Estimates from a network trained on simulations for materials that may not exist (not simulated directly)

Compound; Method; Remark; Electron barrier [eV]
hexagonal SrP(10-10) contacted by orthorhombic CuTe(001); ML-r2SCAN+rVV10 with HSE06 band edges; this method failed a lab check; 0.72
Fm-3m TaN(100) on F-43m BAs(110); ML-r2SCAN+rVV10 with HSE06 band edges; this method failed a lab check; 1.68